Learned estimates of DFT results for materials that may not exist (not simulated directly).

According to ML-r2SCAN meta-GGA, non-crystalline tantalum aluminum zinc zirconium oxide (Al/(Ta+Al+Zn+Zr) = 0.12, Zn/(Ta+Al+Zn+Zr) = 0.06, Zr/(Ta+Al+Zn+Zr) = 0.04) (remark: a learned potential made the glass) has a static dielectric constant of 16.9.
According to ML-HSE06 hybrid DFT, CaF6GeZn in C2/c has a predicted band gap Eg of 5.50 eV.
At the ML-HSE06 hybrid DFT level, Al4Gd2O15Sr6 in Imm2 shows a predicted band gap Eg of 4.91 eV.
According to ML-r2SCAN with HSE06 band edges, Mn on Al's site in AlV3O9 in C2/c (remark: further charges may be stable) has a (+1/0) level relative to the valence band maximum of 1.85 eV.
According to ML-HSE06 hybrid DFT, O6RhSr2Ta in P21/c has a high-frequency dielectric constant ε∞ of 5.03.
According to ML-r2SCAN+rVV10 with HSE06 band edges, monolayer MoTe2 on Sn(100) (remark: this method failed a lab check) has an electron barrier height of 0.56 eV.
At the ML-r2SCAN+rVV10 level, CaGa4S7 in Pmn21 shows an effective mass of electrons of 0.53 m_0.
At the ML-r2SCAN meta-GGA level, CaLaZnGa3 in F-43m shows a ΔEf of -0.52 eV/atom.